ML-r2SCAN+rVV10 predicts that P-6m2 WN(0001)/Fm-3m Ir$_2$P(110) (remark: this method failed a lab check) has an interface separation energy of 5.6 J m⁻².

ML-r2SCAN+rVV10 predicts that Fm-3m CoSi2(110) on P63/mmc Ti3Al(10-10) (remark: this method failed a lab check) has an interface separation energy of 4.3 J m⁻².

ML-r2SCAN+rVV10 gives Pnma LaAsTe(001)/Pbca HfO$_2$(010) (remark: this method failed a lab check) an interface separation energy of 1.2 J m⁻².

ML-r2SCAN+rVV10 predicts that Fm-3m Ag(111)/Fm-3m BaF$_2$(111), coincidence cell 2 (remark: this method failed a lab check) has an interface separation energy of 0.4 J m⁻².

ML-r2SCAN+rVV10 gives Fm-3m YP(100) on R-3m GaGeTe(0001) (remark: this method failed a lab check) an interface separation energy of 0.4 J m⁻².

ML-r2SCAN+rVV10 gives Im-3m Na(100)/F-43m AlSb(100) (remark: this method failed a lab check) an interface separation energy of 1.1 J m⁻².

ML-r2SCAN+rVV10 predicts that Im-3m Na(110)/Pm-3m KHgF$_3$(110) (remark: this method failed a lab check) has an interface separation energy of 2.2 J m⁻².

ML-r2SCAN+rVV10 gives F-43m GaN(110)/P-6m2 NbN(10-11), coincidence cell 4 (remark: this method failed a lab check) an interface separation energy of 3.5 J m⁻².

ML-r2SCAN+rVV10 predicts that Imma Zn$_2$SnO$_4$(100) [spinel (110)]/P-4m2 AlInP$_2$(001) [zincblende (100)] (remark: this method failed a lab check) has an interface separation energy of 1.5 J m⁻².

ML-r2SCAN+rVV10 gives P6$_3$/mmc Tb(10-10)/P6/mmm MgAl$_2$(10-11) (remark: this method failed a lab check) an interface separation energy of 2.2 J m⁻².

ML-r2SCAN+rVV10 gives Fm-3m LiBr(110)/P-3m1 CaZn$_2$As$_2$(10-11) (remark: this method failed a lab check) an interface separation energy of 0.4 J m⁻².

ML-r2SCAN+rVV10 gives Pmmn TaNi$_3$(100)/P6$_3$/mmc Pt$_2$B(0001) (remark: this method failed a lab check) an interface separation energy of 4.4 J m⁻².